Calculated results with some random noise added

approximate HSE06 predicts that the nearest-neighbour pair of In on the Zn sublattice and Sn on the Zn sublattice in zincite (ZnO) has a binding energy when E_F lies at the valence band's top of -0.87 eV.